A fitted model's guesses for known or invented materials (not calculations)

ML-PBEsol gives Ho3Mg2Al4 (P63/mcm) a formation energy from the elements of -0.4 eV atom⁻¹.